Q: What does ML-r²SCAN give for LaSnTaO₆ (space group P312)?
A: The static ε_r is 21.0.